Values estimated by a neural network:

With ML-r2SCAN+rVV10, we obtain for amorphous Al-Zr-Hf-Si-O (cation ratio Al:Zr:Hf:Si = 55:20:13:12) (remark: a learned potential made the glass) an E of 138 GPa.

With ML-r2SCAN+rVV10, we obtain for amorphous Fe70Bi16Al14 oxide (remark: a learned potential made the glass) an E of 88 GPa.

With ML-r2SCAN+rVV10, we obtain for amorphous Ta-Hf-La-O (cation ratio Ta:Hf:La = 68:21:11) (remark: a learned potential made the glass) an E of 98 GPa.

With ML-r2SCAN+rVV10, we obtain for amorphous Ga-Zn-Mg-Sn-O (cation ratio Ga:Zn:Mg:Sn = 62:19:13:6) (remark: a learned potential made the glass) an E of 112 GPa.